According to ML-HSE, amorphous Si0.9Ti0.1O1.31N0.46 (remark: a learned potential made the glass) has an estimated gap with tail states of 3.26 eV. According to ML-r2SCAN+rVV10, the (010) surface of Tl4Sb7MoH4O28 [P1] has a surface energy of 0.92 J/m². At the ML-r²SCAN level, amorphous 67.9SiO2-25.8Al2O3-6.3TiO2 (mol%) (remark: a learned potential made the glass) shows a formation energy of -2.99 eV/atom. At the ML-r²SCAN level, Zr4CaSi [P4/mcc] shows an energy of formation of -0.28 eV per atom. According to ML-DD-RSH-CAM, a Te vacancy defect in Cd16PdTe16 [I-43m] (remark: further charges may be stable) has a transition level above valence band (0/-1) of 1.60 eV. At the ML-r²SCAN level, Y3MnTe6 [Cmc21] shows a shear modulus of 14.7 GPa. According to ML-r²SCAN, Na2PdF6 [I4mm] has a hole mass of 6.6 m_e. At the ML-r2SCAN+rVV10 level, P-3m1 SnS2(0001) on Pn-3m Cu2O(110) (remark: this method failed a lab check) shows a work of separation of 0.82 J/m². According to ML-r²SCAN, W3Ni3C [Fd-3m] has a resistivity at 300 K of 113 μΩ cm. According to ML-r2SCAN with HSE06 band edges, Al at the Zn position in ZnBe2Se3 [Cc] (remark: further charges may be stable) has a transition level above valence band (+1/0) of 3.26 eV. At the ML-r2SCAN and r2SCAN+rVV10 level, Ba7Se7S [P21] shows an electronic permittivity of 5.00. According to ML-r2SCAN+rVV10, amorphous 28.9Ta2O5-44.7TiO2-23.7SiO2-2.6Al2O3 (mol%) (remark: a learned potential made the glass) has a Young's modulus of 90 GPa. At the ML-r2SCAN0 level, Y8Sc7PO24 [P-1] shows an estimated band gap of 4.91 eV. According to ML-r²SCAN, ScZnWN9 [P-1] has a hole mass of 2.97 m_e. At the ML-HSE level, Mg3Se3S [Cm] shows an estimated band gap of 2.54 eV. At the ML-HSE06 with spin–orbit coupling level, the Zn0.3125Mg0.6875S0.0625Se0.9375–Zn0.375Cd0.25Mg0.375S0.125Se0.875 heterointerface, pseudomorphic on Zn0.125Cd0.875Se(001) (remark: this method failed a lab check) shows a hole barrier from the first layer into the second of -0.24 eV. At the ML-r²SCAN level, KPaGeO5 [C2/c] shows an estimated band gap of 3.58 eV. According to ML-HSE06 with spin–orbit coupling, the AlAs–Al0.875Ga0.125As0.5625P0.4375 heterointerface, pseudomorphic on GaAs(001) (remark: this method failed a lab check) has an electron barrier from the first layer into the second of -0.14 eV. At the ML-r²SCAN level, MgSiN2 [R-3m] shows a mean linear thermal expansion at 300 K of 7.1 ppm/K. At the ML-HSE level, Li2Cr2USe4 [C2/m] shows an estimated band gap of 0.09 eV. According to ML-r2SCAN with hybrid band edges, a-Ta0.7Mg0.3O2.05 on InP (remark: a learned potential made the glass; this method failed a lab check) has an electron barrier of 2.20 eV. According to ML-r²SCAN, CuZn3O3 [Cm] has an energy of formation of -1.26 eV per atom. At the ML-HSE level, Cu4SiGeTe2S2 [P-1] shows an estimated band gap of 1.00 eV. According to ML-r²SCAN, amorphous 73HfO2-27SiO2 (mol%) (remark: a learned potential made the glass) has a static dielectric constant of 13.6.